- ScMg4Ni5Sn5 (Pmma): ML-r2SCAN meta-GGA ρ0λ along the best axis 13.2 ×10⁻¹⁶ Ω m²